monoclinic Ni₃Sn₄(201̄)/cubic BP(111)B interface by ML-r2SCAN+rVV10 (remark: this method failed a lab check) → ideal work of separation 2.18 J m-2
cubic ordered In₀.₇₅Ga₁.₂₅O₃ in Ia3̄d, no. 230, interstitial cadmium atom by an ML model of the study of a defect (r2SCAN, against HSE06's band edges) (remark: further charges may be stable) → defect formation energy E_f (EF at midgap, most favorable chemical potentials) 1.78 eV
interface between Ca₅Ag₃ and AlGaN₂(0001̄) by ML-r2SCAN with HSE06 band edges (remark: this method failed a lab check) → n-type Schottky barrier height 2.00 eV
monoclinic MnCr₄O₈ in C2/m, no. 12, for T = 300 K by ML-r2SCAN+U → isotope-pure lattice thermal conductivity (LTC) 19.8 W/m·K
orthorhombic KTlIn₂F₈ in C222, no. 21 by ML-r2SCAN (remark: without LO-TO splitting) → ω_max(Γ) 508 cm-1
trigonal rubidium hexafluorohafnate in P3̄m1, no. 164, (0001) face by ML-r2SCAN+rVV10 → VBM depth below vacuum 8.39 eV
tetragonal zinc orthostannate in P4₁22, no. 91, (110) face, from the bulk band edges by ML-r2SCAN → VBM depth below vacuum 6.53 eV
cubic Mn₇Mg in Fm3̄m, no. 225, (111) face by ML-r2SCAN → surface energy per unit area 1.54 J m-2
In₀.₂₅Al₀.₇₅As₀.₁₈₇₅P₀.₈₁₂₅/Ga₀.₄₃₇₅Al₀.₅₆₂₅As interface on Si(110) by ML-HSE06 + spin-orbit coupling (remark: this method failed a lab check) → band offset CBM(Al₀.₅₆₂₅Ga₀.₄₃₇₅As) − CBM(In₀.₂₅Al₀.₇₅As₀.₁₈₇₅P₀.₈₁₂₅) 0.22 eV
orthorhombic K₃Li₃U₂Pa₄S₁₂ in Cmcm, no. 63 by ML-r2SCANh → formation energy -1.83 eV/atom
Fr3KGa2Te2O8 in P2/m, Rh on Fr's site by ML-r2SCAN with HSE06 band edges (remark: further charges may be stable) → E(1+/0) - E_VBM 1.49 eV
tetragonal Rb₇TlMo₂IrF₁₈ in P4mm, no. 99 by ML-r2SCAN+U (remark: without LO-TO splitting) → ω_max(Γ) 597 cm-1
monoclinic K₂Ca₄Cu₄Bi₃P₄ in P2/m, no. 10 by ML-r2SCAN+rVV10 → estimated energy gap 0.00 eV
rhombohedral Pb₄CSe₃ in R3̄m, no. 166, (011̄8) face by an ML model of the study of adsorption in HSE06+D4 (starting from r2SCAN's structures) → O adsorption energy (HSE06+D4) 1.14 eV
amorphous Sb68Mg32 oxynitride with 23% N by ML-r2SCAN (remark: a learned potential made the glass) → energy of formation per atom -1.66 eV/atom
non-crystalline Mg₀.₄₆Hf₀.₃₆Zr₀.₁₈O₁.₃₈N₀.₁ by ML-r2SCAN with HSE06's shift (remark: a learned potential made the glass; this method failed a lab check) → estimated Tauc gap 4.58 eV